# Approximate values from a learned model for materials that may not exist (not simulated directly)

ML-DFT-r2SCAN gives YCo2H2Ru2Pt3 (space group F-43m) a visible transmittance T_vis at a film thickness of 10 nm of 18.5 %.
ML-DFT-r2SCAN gives FeNi2Ta3 (space group Pnma) an E of 214 GPa.
ML-r²SCAN shifted to the HSE06 gap gives TlAc(SeO3)2 (space group R-3) an estimated absorption edge offset above Eg of 0.151 eV.
ML-r²SCAN+rVV10 shifted to the HSE06 gap predicts that BiAlSCl4 (space group I-4) has an estimated absorption edge offset above Eg of 0.057 eV.